# A fitted model's guesses for possibly hypothetical materials (not first-principles results)

Sc3Ag2RhZrHf2 [Amm2] was studied in ML-r²SCAN, where its resistivity scaling figure of merit ρλ for the best axis equals 12.7 ×10⁻¹⁶ Ω m².
Within ML-r²SCAN, YRh2Zr [I4/mmm] is found to have a resistivity scaling figure of merit ρλ for the best axis of 8.3 ×10⁻¹⁶ Ω m².
RhRuAgCuPr2 [Pnma] was studied in ML-r²SCAN, where its resistivity scaling figure of merit ρλ for the best axis equals 17.2 ×10⁻¹⁶ Ω m².
Within ML-r2SCAN+rVV10, In2Ti5TaMg8S2 [C2/m] is found to have a resistivity scaling figure of merit ρλ for the best axis of 22.4 ×10⁻¹⁶ Ω m².